Machine-learning estimates, not calculations

1. Im-3m Li(110) on Pm-3m NdCd(110): ML-predicted r²SCAN+rVV10 W_sep 1.4 J/m2
2. Im-3m W(110) on Pmc21 ScAlN2(110) [wurtzite (10-10)]: ML-predicted r²SCAN+rVV10 (remark: this method failed a lab check: work of separation) W_sep 2.6 J/m2
3. tetragonal FeNi(100) on a trigonal Ag2F(10-10) substrate: ML-predicted r²SCAN+rVV10 W_sep 2.9 J/m2
4. cubic TiRe(110) on a cubic TiN(100) substrate: ML-predicted r²SCAN+rVV10 W_sep 3.1 J/m2